Compound, Symmetry, Functional, Electron effective mass [mₑ]
ScIrZn4, F-43m, ML-r2SCAN meta-GGA, 1.14